Estimated by a model fitted to DFT

At the ML-r2SCAN+rVV10 level, a LiNbO3(11-20)/MgPdF6(11-20) stack shows an ideal work of separation of 0.69 J/m2.

According to ML-r2SCAN+rVV10, a ZnAl2O4(111)/trigonal GeO2(10-10) stack has an ideal work of separation of 2.39 J/m2.

According to ML-r2SCAN+rVV10, a Zr2Ni(110)/Ag(100) stack has an ideal work of separation of 2.69 J/m2.

According to ML-r2SCAN+rVV10, a Bi(0001)/RuAl2(001) stack (remark: this method failed a lab check: work of separation) has an ideal work of separation of 1.42 J/m2.

At the ML-r2SCAN+rVV10 level, a BaMg2Sb2(0001)/Li2O(111) stack shows an ideal work of separation of 0.62 J/m2.

According to ML-r2SCAN+rVV10, Fm-3m Be2C(111) on Pna21 CdP2(100) has an ideal work of separation of 0.65 J/m2.

At the ML-r2SCAN+rVV10 level, a ZrW2(100)/NaInS2(10-14) stack (remark: this method failed a lab check: work of separation) shows an ideal work of separation of 2.57 J/m2.

According to ML-r2SCAN+rVV10, a ZrPtGe(100)/Ca(110) stack has an ideal work of separation of 2.51 J/m2.

According to ML-r2SCAN+rVV10, the Rh(001)/YB-terminated YB2(11−21) interface (remark: this method has passed no lab check, and failed one on pairs that react) has an ideal work of separation of 4.86 J/m2.

According to ML-r2SCAN+rVV10, a NaBr(110)/Bi2O2Se(103) stack has an ideal work of separation of 0.39 J/m2.

At the ML-r2SCAN+rVV10 level, the Cd(0001)/PbF2(111) interface (remark: this method failed a lab check: a work of adhesion's change between two substrates) shows an ideal work of separation of 0.41 J/m2.

At the ML-r2SCAN+rVV10 level, Im-3m Fe(110) on P6/mmm YB2(10-11) shows an ideal work of separation of 3.8 J/m2.

At the ML-r2SCAN+rVV10 level, Pm-3n Nb3Ge(100) on P4/nmm WO3(001) (remark: this method failed a lab check: work of separation) shows an ideal work of separation of 2.88 J/m2.

At the ML-r2SCAN+rVV10 level, F-43m GaAs(100) on Fm-3m Rb2O(111) shows an ideal work of separation of 0.51 J/m2.

According to ML-r2SCAN+rVV10, a MnPd(001)/SrTiO3(100) stack (remark: this method failed a lab check: work of separation) has an ideal work of separation of 2.43 J/m2.

At the ML-r2SCAN+rVV10 level, a DyH2(111)/SrS2(001) stack (remark: this method failed a lab check: work of separation) shows an ideal work of separation of 1.77 J/m2.